- BaHfBr6 (C2/m): ML-r2SCAN+rVV10 estimated band-gap energy 3.2 eV